A fitted model's guesses for real and hypothetical materials (not calculations):

compound; space group; theory; remark; result
AlAs1−xSbx (x = 0.9375)/Al0.3125Ga0.6875P0.125Sb0.875 heterostructure, coherently strained to (001)-oriented InP; -; ML-HSE06+SOC; this method failed a lab check; ΔEv (first layer relative to the second layer) -0.23 eV
NiAuH; P4/mmm; ML-r2SCAN; -; shear modulus μ 43.3 GPa
Sc6Ta5Ti9Sn10; P3m1; ML-r2SCAN; -; bulk modulus B0 111 GPa
YbNd4Gd3O12; Pnma; ML-r2SCAN+U; -; effective mass (holes) 6.1 m_0